Wherever a method is named below, the value is a machine-learned estimate of what it would give, not a calculation or measurement. Some random noise has been added.

Note that the ML-estimated HSE06 capture energy (drop in energy on adding one neutral interstitial to the neutral cluster) for a dopant-vacancy complex of composition C4V in Ge (Fd-3m) after capturing an interstitial O atom is 1.9 eV.
Next is the In(101)/Al-ended 211 MAX-type V2AlC(0001) interface after the addition of Cl at 0.43 monolayer coverage (remark: not checked against measurements), where ML-estimated r2SCAN puts the relaxed interfacial work of separation at about 0.44 J/m2.
If ML-estimated HSE06 is used for a dopant-vacancy complex of composition MgBe3V in germanium, the resulting total neutral-cluster binding energy is about 2.7 eV.
ML-estimated r2SCAN predicts the bulk-to-interface transfer energy (dopant energy at the best interface site minus that in the semiconductor) for the Os (hcp)/Si(001) heterointerface hosting Sn occupying one Si site (remark: an idealized interface) to be -1.0 eV.
The short answer is that the ML-estimated r2SCAN+rVV10 relaxed separation work for Al(111)/MgB-ended MgB2(10-14) (aluminium diboride structure) with 9.7e14 atoms/cm² of N between film and substrate (remark: this method has passed no lab check, and failed one on pairs that react) is 2.4 J/m².
Modelling Ag(111) on Mo-ended Mo3Si(001) (A15 structure) with 0.45 ML of H trapped beneath the film (remark: this method has passed no lab check, and failed one on pairs that react) with ML-estimated r2SCAN+rVV10, one finds that the relaxed separation work (lower of the values for leaving the impurity on the film or on the substrate) is about 1.8 J/m².
In the case of one Zr atom in place of a host Si atom as a nearest neighbour of the S_i defect in SiGe, ordered as zinc blende (the real alloy is random) (remark: all defects neutral), the binding energy from ML-estimated HSE06 is 1.9 eV.
For reference, the ML-estimated r2SCAN segregation energy (minimum dopant energy over interface sites minus its energy within the semiconductor) for Pd at an interstitial site at the junction of Ni2B (relaxed from COD 1511265) and Si(001) (remark: an idealized interface) is -1.9 eV.
In the ML-estimated HSE06 description of the first-neighbour pair formed by an extra B atom between lattice sites and an extra Pd atom between lattice sites in Ge (Fd-3m), the neutral-state binding energy is 1.6 eV.
The value we adopt for the ML-estimated HSE06 pair binding energy (energy of the isolated neutral defects minus that of the neutral pair) of O occupying one Ge site directly beside one Au atom in place of a host Si atom in SiGe, ordered as zinc blende (the real alloy is random) is 1.7 eV.
The table lists the ML-estimated r2SCAN relaxed separation work (lower of the values for leaving the impurity on the film or on the substrate) for Ag(001) on B-type pentoxide-type Nb2O5(111) with 10.9 atoms/nm² of B where the two meet (remark: not checked against measurements) as 0.9 J/m².
What does ML-estimated r2SCAN give for the segregation energy (negative when the best interface site is more stable than a site inside the semiconductor) of interstitial S where Ir2Si meets Ge(110) (remark: an idealized interface)? -3.3 eV.
What does ML-estimated HSE06 give for the sequential binding energy (energy with which the preformed neutral cluster holds one further neutral interstitial) of a single Sn4V defect in silicon after capturing an extra B atom between lattice sites? 4.30 eV.
